A fitted model's guesses for materials that may not exist (not simulated directly):

When the (10-10) surface of ScY4N3 in P63/mmc is calculated with an ML model of the study of adsorption in HSE06+D4 (starting from r²SCAN's structures), the adsorption energy of N by HSE06+D4 is -2.83 eV.

We ran an ML model of the study of adsorption in HSE06+D4 (starting from r²SCAN's structures) on a (001) slab of t-HfO<sub>2</sub> and found that its adsorption energy of F by HSE06+D4 is 1.29 eV.

When the (321) surface of Mg10Al4Co5Pt in Ibam is calculated with ML-DFT-r2SCAN, the adsorption energy of F by r2SCAN is -2.42 eV.

We ran ML-DFT-r2SCAN on the (101) surface of Au in Cmme and found that its adsorption energy of CO by r2SCAN is -0.42 eV.